Machine-learned estimates follow: all values approximate what the named method would give, and none is a calculation or measurement. Some random noise has been added.

Based on surrogate r2SCAN+rVV10, the relaxed work of adhesion for TiN(001) in contact with rutile-type TiO2(100) across an interface containing 13.6 atoms/nm² of Si (remark: this method failed a lab check: a work of adhesion's change between two substrates) is estimated at 1.0 J/m².
The pairing energy (isolated neutral defects minus neutral pair, positive if bound) for the Nb interstitial next to the Y_Si substitutional defect in silicon, according to surrogate HSE06, is 2.3 eV.
System: the 1NN complex of one Cu atom in an interstitial position with the C_i defect in α-quartz SiO2; functional: surrogate HSE06; defect binding energy (pair and separate parts all uncharged, positive means bound): 3.50 eV.
In this work, the total cluster binding energy for the SSeV cluster in silicon (remark: all defects neutral) at the surrogate HSE06 level is about 5.8 eV.
Our surrogate r2SCAN estimate of the work of separation for V(110) on lithium niobate-type LiTaO3(10-10) with 13.5 Mn atoms per square nanometre between them (remark: not checked against measurements) is 1.8 J/m2.
Evaluating the complex binding energy (sum of the two neutral formation energies minus that of the neutral pair) for an interstitial Mn atom trapped at the O monovacancy in wurtzite ZnO with surrogate HSE06 gives about 0.9 eV.
In the surrogate HSE06 description of an empty N lattice site immediately neighbouring Mg occupying one N site in orthorhombic Si2N2O, the association energy (energy released on pairing, with all species neutral) is 2.23 eV.
As for the vacancy-centred Bi3GaV cluster in Si (Fd-3m) (remark: all defects neutral), the total binding energy with surrogate HSE06 comes out at 6.75 eV.
We consider an interface between amorphous Al0.5Ca0.5O0.91N0.23 and Si3Ge(001) containing an interstitial Li atom (remark: an idealized interface; a learned potential made the glass), for which the surrogate r2SCAN interface segregation energy (lowest-energy interface site minus semiconductor bulk site) is about -1.0 eV.
We consider In substituting for Ge and Fe on a host lattice site on neighbouring sites in Ge (Fd-3m), for which the surrogate HSE06 neutral-state binding energy is about 0.17 eV.
If you need the defect-pair binding energy (all species neutral, positive for attraction) for the As_S substitutional defect with one H atom in place of a host S atom as its nearest neighbour in ZnS, surrogate HSE06 gives 1.27 eV.
Checked the surrogate HSE06 incremental interstitial binding energy for the complex formed when one Na atom in an interstitial position joins a dopant-vacancy complex of composition Sb2V in Si (remark: all defects neutral) and got 2.2 eV.
The short answer is that the surrogate HSE06 defect-pair binding energy (all species neutral, positive for attraction) for SiGe, ordered as zinc blende (the real alloy is random) with the C-on-Si substitution sitting right next to W on the Ge sublattice is about 0.9 eV.
Within the surrogate HSE06 approximation, the pair dissociation energy (energy needed to split the neutral pair into isolated neutral defects) for the Pt interstitial paired with an interstitial Ni atom at nearest-neighbour distance in In2O3 takes the value 1.5 eV.
Method: surrogate r2SCAN+rVV10; property: relaxed work of separation; structure: Ag(001) bonded to C40-type NbSi2(11-21) with O at 12.9 atoms per nm² in between (remark: this method has passed no lab check, and failed one on pairs that react); value: 0.6 J/m².
The surrogate r2SCAN+rVV10 relaxed separation energy per unit area for an overlayer of Nb(110) on MgF2(101) (rutile structure) with F at 8.5 atoms per nm² at the buried interface (remark: this method failed a lab check: a work of adhesion's change between two substrates) is 0.9 J/m².
Property: interfacial work of separation (both surfaces relaxed, impurity retained by the one that binds it more strongly); system: the Ni(001)/spinel-type MgGa2O4(001) boundary decorated with a sheet density of 1.1e15 B atoms per cm² (remark: not checked against measurements); surrogate r2SCAN value: 1.52 J/m2.
